Machine-learning estimates, not calculations

Within ML-estimated DFT-HSE06, Hf(O)–Y(Hf) in baddeleyite-type hafnium dioxide (remark: shallow levels aren't counted) is found to have a transition level above valence band (+3/+1) of 3.37 eV.
Mo on In's site next to interstitial Cr in bixbyite In2O3 (Ia-3) was studied in surrogate DFT-HSE06 (remark: shallow levels aren't counted), where its transition level above valence band (+3/+2) equals 1.75 eV.
H(i)–Zr(i) in hafnium zirconate (HfZrO4) (Pc, monoclinic) (ordered mixed crystal) was studied in ML-predicted DFT-HSE06 (remark: shallow levels aren't counted), where its transition level above valence band (+3/+1) equals 3.72 eV.
Al(Si)–Mn(i) in 3C-carborundum (F-43m, cubic) was studied in ML-predicted DFT-HSE06 (remark: shallow levels aren't counted), where its transition level above valence band (+2/+1) equals 0.49 eV.
Within estimated DFT-HSE06, Cd on B's site next to N on B's site in h-BN (P63/mmc) (remark: shallow levels aren't counted) is found to have a transition level above valence band (-1/-2) of 5.41 eV.
Cd(Ga)–S(O) in monoclinic gallia was studied in ML-predicted DFT-HSE06 (remark: shallow levels aren't counted), where its transition level above valence band (+5/+3) equals 1.34 eV.